# Surrogate-model predictions for materials that may not exist (not simulated directly)

- Ag₃CrF₆ in P2₁/c, No. 14: ML-r2SCAN+U (remark: without LO-TO splitting) maximum zone-center phonon frequency (no LO-TO splitting) 530 cm⁻¹